Estimates for ideal, clean interfaces

4H-CdBr₂(0001) [4H polytype] with a trigonal ZrTe₂(0001) overlayer; ML-r2SCAN+rVV10 (remark: this method failed a lab check: work of separation); work of separation: 0.2 J/m²
cubic PbS(100) with a L12 HfIr₃(100) overlayer; ML-r2SCAN+rVV10 (remark: this method failed a lab check: work of separation); work of separation: 2.3 J/m²
tetragonal Mo₅Ge₃(110) with a fcc Ag(110) overlayer; ML-r2SCAN+rVV10; work of separation: 2.4 J/m²
R-3c CaCO3(10-11) on Pca21 ZrO2(210); ML-r2SCAN+rVV10; work of separation: 1.6 J/m²
hexagonal Co(0001) with an orthorhombic Cu₃Ge(001) overlayer; ML-r2SCAN+rVV10; work of separation: 3.1 J/m²
P4/mmm CuAu(110) on I4/mmm Sr4As2O(001); ML-r2SCAN+rVV10 (remark: this method failed a lab check: work of separation); work of separation: 1.3 J/m²
TiO₂(110) (P4₂/mnm) with a triclinic HfZrO₄(110) [baddeleyite (110)] overlayer; ML-r2SCAN+rVV10; work of separation: 1 J/m²
cubic Rb₃AuO(110) with a cubic RbBr(110) overlayer; ML-r2SCAN+rVV10; work of separation: 0.2 J/m²